| crystal | space group | case | method | remark | result |
|---|---|---|---|---|---|
| amorphous Ni81Al19 oxynitride with 50% N | - | - | ML-r2SCAN with HSE06's shift | a learned potential made the glass; this method failed a lab check | estimated band gap energy by the Tauc method 2.91 eV |
| Na2Pd2As | C2/c | (111)-oriented surface | ML-r2SCAN | - | WF 3.11 eV |
| Rb2FeI4 | P21 | - | ML-HSE06 | - | high-frequency dielectric constant 3.23 |
| a-Al2O3-Y2O3-La2O3 (26 mol% Y2O3 and 24 mol% La2O3, balance Al2O3) | - | - | an ML model of a learned potential | - | density (d) 4.49 g/cm3 |